compound & method & result \\
\hline
InSb–Cd$_{0.375}$Mg$_{0.625}$S$_{0.125}$Se$_{0.875}$ heterointerface grown on GaSb(110) & ML-HSE06 + spin-orbit coupling & estimated band gap of InSb 0.132 eV \\
MgSe–In$_{0.5625}$Al$_{0.125}$Ga$_{0.3125}$As heterointerface grown on InAs(110) & ML-HSE06 + spin-orbit coupling & estimated band gap of MgSe 3.16 eV \\